Estimated by a model fitted to DFT

wurtzite GaN in P63mc, Ag on Ga's site next to Sc on Ga's site by ML-HSE06 → binding energy of the complex ((Ag_Ga–Sc_Ga) (q = 0) from Ag_Ga (q = 0) + Sc_Ga (q = 0), positive = bound) 0.08 eV
theta-aluminium oxide in C2/m, Ag–Ga complex (AgAl–GaAl) by ML-predicted HSE06 → binding energy of the complex ((Ag_Al–Ga_Al) (q = -2) from Ag_Al (q = -2) + Ga_Al (q = 0), positive = bound) -0.01 eV
2H-molybdenum(IV) sulfide in P63/mmc, Nb–vacancy complex (NbMo–VMo) by ML-HSE06 → binding energy of the complex (n-type limit, EF = Ec, positive = bound) -0.66 eV
2H-WS2 in P63/mmc, Ca on W's site next to interstitial Na by ML-HSE06 → binding energy of the complex ((Ca_W–Na_i) (q = 0) from Ca_W (q = -1) + Na_i (q = +1), positive = bound) 0.72 eV
tetragonal SrTiO3 in I4/mcm, Ca on Sr's site next to Nb on Sr's site by ML-estimated HSE06 → binding energy of the complex (neutral pair from neutral constituents, positive = bound) -0.08 eV
rutile tin(IV) oxide, W–Fe complex (W_Sn–Fe_i) by ML-estimated HSE06 → binding energy of the complex (neutral pair from neutral constituents, positive = bound) 0.45 eV
wurtzite ZnO in P63mc, S on O's site next to interstitial Ni by ML-predicted HSE06 → binding energy of the complex ((S_O–Ni_i) (q = +2) from S_O (q = 0) + Ni_i (q = +2), positive = bound) 0.18 eV
α-quartz silicon(IV) oxide, Cu–H complex (Cu_i–H_i) by ML-predicted HSE06 → binding energy of the complex ((Cu_i–H_i) (q = +2) from Cu_i (q = +1) + H_i (q = +1), positive = bound) -1.08 eV
HfZrO4 in Pc, Br on O's site next to Si on O's site, an ordered alloy by ML-estimated HSE06 → binding energy of the complex ((Br_O–Si_O) (q = +1) from Br_O (q = +1) + Si_O (q = 0), positive = bound) 0.71 eV
C in Fd-3m, Ca on C's site next to Si on C's site by surrogate HSE06 → binding energy of the complex ((Ca_C–Si_C) (q = 0) from Ca_C (q = 0) + Si_C (q = 0), positive = bound) 2.06 eV
gallium monoarsenide, Fe–O complex (Fe_Ga–O_i) by ML-estimated HSE06 → binding energy of the complex (neutral pair from neutral constituents, positive = bound) 0.18 eV
baddeleyite (zirconium oxide), B–Sc complex (BZr–ScZr) by surrogate HSE06 → binding energy of the complex (EF = Ev + Eg/2, positive = bound) 0.01 eV
A-lanthanum(III) oxide, As–Cr complex (As_O–Cr_i) by ML-HSE06 → binding energy of the complex ((As_O–Cr_i) (q = +1) from As_O (q = -1) + Cr_i (q = +2), positive = bound) 1.29 eV
germanium, Nb–Na complex (Nb_Ge–Na_i) by surrogate HSE06 → binding energy of the complex ((Nb_Ge–Na_i) (q = +2) from Nb_Ge (q = +1) + Na_i (q = +1), positive = bound) -0.08 eV
o-hafnium dioxide in Pca21, Na–P complex (NaHf–PHf) by surrogate HSE06 → binding energy of the complex ((Na_Hf–P_Hf) (q = 0) from Na_Hf (q = -1) + P_Hf (q = +1), positive = bound) 1.31 eV
diamond cubic Si in Fd-3m, Zn on Si's site next to interstitial K by ML-predicted HSE06 → binding energy of the complex ((Zn_Si–K_i) (q = +1) from Zn_Si (q = 0) + K_i (q = +1), positive = bound) 0.51 eV
cubic boron monoarsenide, vacancy–F complex (Vac_As–F_i) by estimated HSE06 → binding energy of the complex ((Vac_As–F_i) (q = -1) from Vac_As (q = 0) + F_i (q = -1), positive = bound) 2.37 eV
monoclinic indium gallium zinc oxide in P2/m, Si–Zr complex (SiGa–ZrIn), ordered alloy phase by ML-estimated HSE06 → binding energy of the complex (EF = Ev + Eg/2, positive = bound) -0.16 eV
4H-carborundum, B–Zn complex (BC–ZnSi) by surrogate HSE06 → binding energy of the complex (EF = Ev + Eg/2, positive = bound) -0.08 eV
monoclinic gallia, N–F complex (N_O–F_i) by estimated HSE06 → binding energy of the complex (neutral pair from neutral constituents, positive = bound) 1.33 eV
ZrSiO4 in I41/amd, Al on Si's site next to interstitial Li by surrogate HSE06 → binding energy of the complex ((Al_Si–Li_i) (q = -2) from Al_Si (q = -1) + Li_i (q = -1), positive = bound) -0.12 eV
cuprite dicopper oxide, La–vacancy complex (LaCu–VO) by surrogate HSE06 → binding energy of the complex (neutral pair from neutral constituents, positive = bound) 0.55 eV
beta-Si3N4 in P63/m, Hf on Si's site next to Zn on Si's site by ML-estimated HSE06 → binding energy of the complex ((Hf_Si–Zn_Si) (q = 0) from Hf_Si (q = 0) + Zn_Si (q = 0), positive = bound) 0.41 eV
zinc-blende InP in F-43m, As on In's site next to Lu on In's site by ML-estimated HSE06 → binding energy of the complex (neutral pair from neutral constituents, positive = bound) 0.2 eV
h-boron nitride, F–vacancy complex (FN–VB) by estimated HSE06 → binding energy of the complex (n-type limit, EF = Ec, positive = bound) 3.48 eV
rutile germanium oxide, F–Mo complex (FO–MoGe) by ML-predicted HSE06 → binding energy of the complex (neutral pair from neutral constituents, positive = bound) 0.25 eV
cadmium(II) telluride, vacancy–Li complex (Vac_Cd–Li_i) by ML-HSE06 → binding energy of the complex (n-type limit, EF = Ec, positive = bound) 0.9 eV
gallium(III) antimonide, Ba–Sn complex (BaGa–SnGa) by ML-estimated HSE06 → binding energy of the complex ((Ba_Ga–Sn_Ga) (q = 0) from Ba_Ga (q = -1) + Sn_Ga (q = +1), positive = bound) 0.16 eV
zinc-blende AlAs in F-43m, Cl on As's site next to Ta on Al's site by ML-estimated HSE06 → binding energy of the complex ((Cl_As–Ta_Al) (q = 0) from Cl_As (q = 0) + Ta_Al (q = 0), positive = bound) 0.91 eV
bixbyite indium sesquioxide, N–Ni complex (NO–NiIn) by ML-estimated HSE06 → binding energy of the complex ((N_O–Ni_In) (q = +4) from N_O (q = +4) + Ni_In (q = 0), positive = bound) 2.26 eV
hafnon (hafnium(IV) silicate), La–Sr complex (LaHf–SrHf) by ML-predicted HSE06 → binding energy of the complex (p-type limit, EF = Ev, positive = bound) -0.4 eV
anatase titanium(IV) oxide in I41/amd, Mg–Mo complex (MgTi–MoTi) by ML-estimated HSE06 → binding energy of the complex (EF = Ev + Eg/2, positive = bound) 0.52 eV